Output of a DFT surrogate for known or invented materials (not calculations):

We ran ML-r2SCAN+rVV10 on amorphous hafnium yttrium oxynitride (Y/(Hf+Y) = 0.39, N/(N+O) = 0.5) (remark: a learned potential made the glass) and found that its Young's modulus is 135 GPa.
We ran ML-HSE06 with spin-orbit coupling where it matters, over all directions on Ba2Mg3Cd10O15 (Cmcm) and found that its mean electron mass is 0.264 m_e.